- AuGa₂ (P4/mmm): ML-r2SCAN speed of sound (transverse waves) 1.50 km/s
- Gd₃Mn₄V₄Ru₂W₈ (P2/m): ML-r2SCAN+U speed of sound (transverse waves) 2.49 km/s
- ScCrAl₅ (P4/mmm): ML-r2SCAN speed of sound (transverse waves) 4.49 km/s
- Zr₂Nb₂N₃ (C2/m): ML-r2SCAN speed of sound (transverse waves) 4.08 km/s
- ScMnAl (Pm): ML-r2SCAN speed of sound (transverse waves) 3.87 km/s
- Sr₄Pt₃Ca (Pmm2): ML-r2SCAN speed of sound (transverse waves) 1.73 km/s
- SnV₄Se₈ (I-4m2): ML-r2SCAN speed of sound (transverse waves) 2.37 km/s
- Sr₆Mn₅O₁₅ (R32): ML-r2SCAN+U speed of sound (transverse waves) 3.29 km/s
- Sc₂Sn₁₆Al (R3m): ML-r2SCAN speed of sound (transverse waves) 1.80 km/s
- La₅In₃Cu₂Te₃O₁₀ (Pna2₁): ML-r2SCAN speed of sound (transverse waves) 2.34 km/s
- Ba₂Pd₂Sn (Fdd2): ML-r2SCAN speed of sound (transverse waves) 1.58 km/s
- Ca2SnGeSe4 (P2/m): ML-r2SCAN+rVV10 speed of sound (transverse waves) 2.66 km/s
- Sr₃Fe₄Co₂C₆ (I4/mmm): ML-r2SCAN speed of sound (transverse waves) 3.34 km/s
- NiPdSi₂ (Pmc2₁): ML-r2SCAN speed of sound (transverse waves) 3.28 km/s
- Al₂Ag₄I₇Cl₃ (Pn-3): ML-r2SCAN+rVV10 speed of sound (transverse waves) 1.072 km/s
- Ra₆Tm₃In₂O₉ (I4mm): ML-r2SCAN speed of sound (transverse waves) 2.00 km/s
- LaY2Co15 (Imma): ML-r2SCAN speed of sound (transverse waves) 2.40 km/s
- Sr₆LaAl₂Fe₃O₁₈ (P-6m2): ML-r2SCAN speed of sound (transverse waves) 3.87 km/s
- Hf₃Zr₃PdLa₂ (P-62m): ML-r2SCAN speed of sound (transverse waves) 2.07 km/s
- CaNi (Pnma): ML-r2SCAN speed of sound (transverse waves) 2.50 km/s
- Mg₃NiAu₂ (P4/mmm): ML-r2SCAN speed of sound (transverse waves) 2.01 km/s
- BaMg2Zn (Cmcm): ML-r2SCAN speed of sound (transverse waves) 2.11 km/s
- Sr₄PdAl₃ (P-3m1): ML-r2SCAN speed of sound (transverse waves) 1.83 km/s
- ZrTa2I4Br8 (C2/c): ML-r2SCAN+rVV10 speed of sound (transverse waves) 1.24 km/s